Estimated by a model fitted to DFT

With surrogate HSE06, we obtain for the 1NN complex of the In_Hf substitutional defect with Mo substituting for Si in HfSiO4 [I41/amd] a binding energy (Fermi level at mid-gap) of 0.51 eV.
Calculations on one Ag atom in place of a host In atom adjacent to the C_As substitutional defect in In0.5Ga0.5As, with In and Ga in alternate (001) planes (the real alloy is mostly random) with ML-HSE06 yield a fixed-charge binding energy for Ag_In(0) + C_As(-1) + h⁺ → Ag_In–C_As(0) of -0.13 eV.
With ML-predicted HSE06, we obtain for Li on Al's site next to Li on La's site in rhombohedral LaAlO3 a binding energy at E_F = the conduction band's bottom of -0.42 eV.
With ML-HSE06, we obtain for O at a site normally held by Ga immediately neighbouring the Li_Ga substitutional defect in monoclinic Ga2O3 a binding energy (Fermi level at the conduction band's bottom) of -0.2 eV.
With ML-estimated HSE06, we obtain for Mg on Zn's site next to interstitial Ni in B4 ZnO an energy lowering upon pairing, Mg_Zn(0) + Ni_i(0) → Mg_Zn–Ni_i(0) of 0.03 eV.
With ML-HSE06, we obtain for the Sr_Zr-Ta_Zr pair in monoclinic ZrO2 a binding energy (positive if they attract) (Fermi level at the conduction band's bottom) of 0.13 eV.
Calculations on the Al-on-Si substitution adjacent to an extra N atom between lattice sites in 4H-SiC with surrogate HSE06 yield a binding energy (positive if they attract) (Al_Si(-1) + N_i(0) → Al_Si–N_i(-1)) of 0.29 eV.
Calculations on Cl replacing an O atom next to Sn replacing an Al atom in α-Al2O3 [R-3c] with ML-HSE06 yield a complex binding energy, Cl_O(+1) + Sn_Al(+1) → Cl_O–Sn_Al(+2) of -0.41 eV.
Calculations on a complex of Fe occupying one Ga site and substitutional Mn on the Ga site at nearest-neighbour separation in wurtzite GaN [P63mc] with ML-estimated HSE06 yield a binding energy with the Fermi level at the conduction band's bottom of -0.22 eV.
With ML-HSE06, we obtain for a complex of the Sn_Hf substitutional defect and one Ni atom in an interstitial position at nearest-neighbour separation in monoclinic HfO2 [P21/c] a reaction energy gain for Sn_Hf(-2) + Ni_i(0) → Sn_Hf–Ni_i(-2) of 0.6 eV.
With surrogate HSE06, we obtain for Sr occupying one Hf site immediately neighbouring an extra C atom between lattice sites in HfZrO4 [Pc] (an ordered alloy) a binding energy with the Fermi level at the conduction band's bottom of -0.14 eV.
With surrogate HSE06, we obtain for an O_P substitution beside substitutional fluorine on the phosphorus sublattice in zinc-blende GaP a binding energy in the neutral charge state of 0.94 eV.
With estimated HSE06, we obtain for Nb on the Mg sublattice paired with Li substituting for Mg at nearest-neighbour distance in rock-salt MgO a fixed-charge binding energy for Li_Mg(-1) + Nb_Mg(+2) → Li_Mg–Nb_Mg(+1) of 0.96 eV.
Calculations on silicon substituting for indium paired with an iron atom at an interstitial site in zinc-blende InP with ML-HSE06 yield an equilibrium binding energy at the valence band's top of -0.44 eV.
Calculations on a substitutional Pt dopant complexed with a vanadium interstitial in diamond cubic Si with ML-predicted HSE06 yield a complex binding energy for Pt_{Si}[0] + vanadium_{i}[1+] → (Pt_{Si}-vanadium_{i})[1+] (positive if bound) of 1.24 eV.
With ML-estimated HSE06, we obtain for Ag at a Zn site next to an O atom occupying a S site in zinc-blende ZnS [F-43m] a binding energy with pair and constituents neutral of 0.57 eV.